ML estimates for possibly hypothetical materials (not first-principles results)

Rb5NpO6 (space group C2/m) / ML-r2SCAN shifted to the HSE06 gap / direct absorption at 589 nm: 0.0 per μm